ML-HSE06 gives Cd(BrO3)2 [#19] a predicted energy band gap of 5.41 eV. ML-HSE06 gives La7VReSi4Pd7 [#122] (remark: without LO-TO splitting) a highest-frequency Γ mode without LO–TO splitting of 307 1/cm.